| Compound | Space group | Functional | Remark | Result |
|---|---|---|---|---|
| non-crystalline Ge–Si–Se–S (13 at.% Ge, 20 at.% Si, 36 at.% Se and 31 at.% S) | - | ML-HSE06 | a learned potential made the glass | estimated Eg (without band tails) 2.88 eV |
| K(110) on ZrO2(001) (tetragonal zirconia structure) | - | ML-r2SCAN+rVV10 with HSE06 band edges | - | n-type SBH 0.46 eV |
| rhombohedral CrHSe | R3m | ML-r2SCAN | - | compression modulus 35.4 GPa |
| orthorhombic Ca3Zn9Ga2 | Immm | ML-r2SCAN | - | compression modulus 62 GPa |
| interface of β-AlGaO3 with β-Ga0.5Al1.5O3, strained to β-In0.25Ga1.75O3 (−201) | - | an ML model of a dielectric-dependent hybrid+SOC | this method failed a lab check | conduction band offset of β-Al1.5Ga0.5O3 with respect to β-AlGaO3 0.37 eV |
| CeTiO4 | Pmc21 | ML-r2SCAN+U | - | formation energy from the elements -3.48 eV atom⁻¹ |
| orthorhombic CsSn2I5 | Cmmm | ML-r2SCAN+rVV10 | - | shear modulus μ 9.0 GPa |
| monolayer MoSe2 on PtTe2 | - | ML-r2SCAN+rVV10 | - | work of adhesion W_adh for rigid separation 0.28 J m-2 |
| 1L MoTe2 in contact with Pt(100) | - | ML-r2SCAN+rVV10 | - | work of adhesion W_adh for rigid separation 1.73 J m-2 |
| Pnma HfSi(110) on P-4m2 InGaSb2(100) [zincblende (110)] | - | ML-r2SCAN+rVV10 with HSE06 band edges | this method failed a lab check | n-type SBH 0.00 eV |
| monoclinic Sc6SnAs2Se3 | C2/m | ML-r2SCAN+rVV10 | - | compression modulus 85 GPa |
| Al3Sc(111) on HfO2(110) (polar orthorhombic hafnia structure) | - | ML-r2SCAN+rVV10 | this method failed a lab check | separation work 1.59 J m-2 |